| formula | symmetry | case | method | remark | result |
|---|---|---|---|---|---|
| Cu₃Mn₄S₈ | Cm, no. 8 | - | ML-r2SCAN | - | energy of formation -0.7 eV/atom |
| (001)-oriented Pr₃Rh₄Zn₄ surface | Immm, no. 71 | - | ML-RPBE | - | adsorption energy of OH by RPBE -1.2 eV |
| AuGaSe2 | Cmmm | Br on Se's site | ML-r2SCAN with HSE06 band edges | further charges may be stable | transition level above valence band (+1/0) 1.2 eV |
| (211)-oriented Mo₃In₂N surface | P4₁32, no. 213 | - | ML-r2SCAN | - | work function 4.1 eV |
| amorphous Ni65Ge19Zr16 oxide | - | - | ML-r2SCAN+rVV10 | a learned potential made the glass | density 5.3 g/cm³ |
| (100)-oriented PuTl₂AuF₁₀ surface | Pmmn, no. 59 | from the bulk band edges | ML-r2SCAN+U+rVV10 | - | ionization energy 7.5 eV |
| V₃Sn/aluminum nitride (0001) metal-semiconductor junction | - | - | ML-r2SCAN with HSE06 band edges | this method failed a lab check | electron barrier 2.2 eV |
| β-(AlₓGa₁₋ₓ)₂O₃ (x = 0.125)/β-AlₓIn₁₋ₓLuO₃ (x = 0.75) heterojunction, (001) orientation, at the in-plane lattice constant of β-Ga₂O₃ | - | - | an ML model of a dielectric-dependent hybrid+SOC | this method failed a lab check | electron barrier from the first layer into the second 1.2 eV |
| Mo₃SClF₂₃ | I4mm, no. 107 | - | ML-HSE06 | - | estimated band gap 4.5 eV |
| NaTi3N4 | R-3m | - | ML-r2SCAN | - | estimated band gap 0.0 eV |
| hexagonal Ta₂AlC(0001)/trigonal selenium(101̄0) | - | - | ML-r2SCAN+rVV10 | this method failed a lab check | work of separation 4.3 J/m² |
| amorphous Zr67Ta26Nb7 oxide | - | - | ML-r2SCAN with HSE06's shift | a learned potential made the glass; this method failed a lab check | estimated Tauc gap 4.7 eV |